amorphous Ge67Mg19Si14 oxide / ML-r²SCAN+rVV10 (remark: a learned potential made the glass) / mean nearest-neighbour bond distance: 1.804 Å
glassy Hf0.54Ge0.3Al0.16Ox / ML-r²SCAN+rVV10 (remark: a learned potential made the glass) / mean nearest-neighbour bond distance: 1.994 Å
glassy Zr–N (62 at.% Zr and 38 at.% N, mass density 2.550 g cm⁻³) / ML-r²SCAN+rVV10 (remark: a learned potential made the glass) / mean nearest-neighbour bond distance: 2.394 Å
glassy Zn0.55Ga0.35Ge0.1Ox / ML-r²SCAN+rVV10 (remark: a learned potential made the glass) / mean nearest-neighbour bond distance: 1.927 Å
glassy niobium tantalum oxynitride (Nb0.84Ta0.16O2.009N0.327) / ML-r²SCAN+rVV10 (remark: a learned potential made the glass) / mean nearest-neighbour bond distance: 1.991 Å
a-Co–Al–P (72 at.% Co, 8 at.% Al and 20 at.% P) / ML-r2SCAN meta-GGA (remark: a learned potential made the glass) / mean nearest-neighbour bond distance: 2.494 Å
a-W–Hf–Ni (57 at.% W, 31 at.% Hf and 12 at.% Ni) / ML-r2SCAN meta-GGA (remark: a learned potential made the glass) / mean nearest-neighbour bond distance: 2.922 Å
amorphous Ni41W37Ir12B10 / ML-r2SCAN meta-GGA (remark: a learned potential made the glass) / mean nearest-neighbour bond distance: 2.613 Å
a-Co–Zr–Ge–B (80 at.% Co, 7 at.% Zr, 11 at.% Ge and 2 at.% B) / ML-r2SCAN meta-GGA (remark: a learned potential made the glass) / mean nearest-neighbour bond distance: 2.561 Å
glassy Si–B–N–O (27 at.% Si, 56 at.% B, 10 at.% N and 7 at.% O, mass density 2.638 g cm⁻³) / ML-r²SCAN+rVV10 (remark: a learned potential made the glass) / mean nearest-neighbour bond distance: 1.850 Å
amorphous K73Ta27 oxide / ML-r²SCAN+rVV10 (remark: a learned potential made the glass) / mean nearest-neighbour bond distance: 2.594 Å
glassy Nb–Ge–As–Sb (35 at.% Nb, 25 at.% Ge, 18 at.% As and 22 at.% Sb) / ML-r²SCAN+rVV10 (remark: a learned potential made the glass) / mean nearest-neighbour bond distance: 2.678 Å